Output of a DFT surrogate for known or invented materials.

ML-HSE06 gives Ag8Na12Ra5Sb10 (P-1, triclinic) an estimated band gap of 0.90 eV.

ML-HSE06 predicts that Ge2MoS7 (C2, monoclinic) has an estimated band gap of 1.91 eV.

ML-HSE06 predicts that Ca2ClF14In5 (P-1, triclinic) has an estimated band gap of 3.51 eV.

ML-HSE06 gives AuNaO4Pt (P2/m, monoclinic) an estimated band gap of 2.48 eV.

ML-HSE06 gives AsMg2O7P (Cm, monoclinic) an estimated band gap of 6.16 eV.

ML-HSE06 predicts that O5Sn2W (P21/c, monoclinic) has an estimated band gap of 2.93 eV.

ML-GW (G0W0@HSE06) predicts that Ge2PbS8Y2 (Cc, monoclinic) has an estimated band gap of 3.64 eV.

ML-HSE06 predicts that AlBa6In5K6P12 (P21212, orthorhombic) has an estimated band gap of 1.58 eV.

ML-GW (G0W0@r2SCAN) predicts that O5SnTh2 (P-3m1, trigonal) has an estimated band gap of 3.61 eV.

ML-HSE06 gives SnSi7O16 (Immm) an estimated band gap of 5.96 eV.

ML-HSE06 gives Ni3O20RhS2Ti4 (Cmm2, orthorhombic) an estimated band gap of 0.96 eV.

ML-HSE06 predicts that BaCa2O4Zn (Cmcm, orthorhombic) has an estimated band gap of 4.63 eV.

ML-HSE06 predicts that olivine-type GeNaO4Tb (remark: 4f levels left out) has an estimated band gap of 5.50 eV.

ML-HSE06 predicts that CoF4Zn (Pnc2, orthorhombic) has an estimated band gap of 4.80 eV.

ML-HSE06 predicts that Ge4MgMnO10 (P4/ncc, tetragonal) has an estimated band gap of 2.88 eV.

ML-GW (G0W0@HSE06) gives InGaCu2Sn2Te2O4 (P-1) an estimated band gap of 1.12 eV.

ML-HSE06 predicts that AlF6HgRb (P312, trigonal) has an estimated band gap of 5.23 eV.

ML-HSE06 gives Au3In20MnSe32 (Fmm2, orthorhombic) an estimated band gap of 0.32 eV.

ML-HSE06 predicts that MgNb2O11P2 (R-3c, rhombohedral) has an estimated band gap of 4.14 eV.

ML-HSE06 predicts that SnZr (Pmmm, orthorhombic) has an estimated band gap of 0.00 eV.

ML-HSE06 predicts that BiLa3LuO12Tl3 (P-1, triclinic) has an estimated band gap of 2.10 eV.

ML-HSE06 predicts that LiNaRbSb (Pm, monoclinic) has an estimated band gap of 1.20 eV.

ML-HSE06 predicts that Br2CsK2ORb (P-1, triclinic) has an estimated band gap of 2.30 eV.

ML-HSE06 gives Al2ZnSc (P21/m) an estimated band gap of 0.00 eV.

ML-HSE06 predicts that C8H7O2SrTe (P21/c) has an estimated band gap of 2.58 eV.

ML-HSE06 gives Ag16B8FeIn7O32 (P63, hexagonal) an estimated band gap of 1.83 eV.

ML-HSE06 gives CrFr2S2 (Ibam, orthorhombic) an estimated band gap of 2.26 eV.

ML-HSE06+D3 gives Mn2Zn2NiCuBi4 (R3m) an estimated band gap of 0.00 eV.

ML-HSE06 gives Cd2CoCl6 (Pban) an estimated band gap of 4.18 eV.

ML-HSE06 predicts that Ag6B2Cl18FeY6 (R-3, rhombohedral) has an estimated band gap of 1.55 eV.

ML-HSE06 gives Cl2GeH4O4Pb2 (I-42m, tetragonal) an estimated band gap of 4.71 eV.

ML-HSE06 predicts that H6N4Se4 (P21/c, monoclinic) has an estimated band gap of 1.74 eV.